Estimates, from a fitted model

For each compound: ML-estimated heat of formation [eV/atom]; ML-estimated Young's modulus [GPa]; ML-estimated thermal conductivity [W m⁻¹ K⁻¹]
NbPSiCuSe4 is -0.60 60 2.19
SbO is -1.20 59 3.54
PbRu is 0.19 126 10.4
Pt5Si2 (C2/c) is -0.61 180 14.4
LiBrCl2 is -1.08 15.7 1.12
Sc3Bi2 is -0.78 92 1.94
CoPSe3 is -0.31 51 5.2
In3ScSb2P2 is -0.44 61 2.55
TiGeSe4 is -0.77 55 1.24
PtSeO4 is -0.73 68 5.5
PbS2 is -0.36 63 1.46
CoNb is -0.18 230 15.8
In3Eu is -0.49 63 24.1
KPd13 is -0.02 132 41.9
GaPdCo2 is -0.29 162 56
Co2S3 is -0.53 151 7.7
InO2 is -1.53 175 13.0
In3Te is -0.22 38.8 20.8
LaPrN2.566 is -1.46 139 2.37
Mn3O1.17N0.78 is -1.02 195 9.8
SIn3 (Im-3, cubic) is -0.33 42.7 17.6
NaHCl2 is -1.42 19.5 2.07
H5Si3 (P6_3/mcm, hexagonal) is 0.08 24.3 9.3
SrMgSi2O6 is -3.33 160 4.24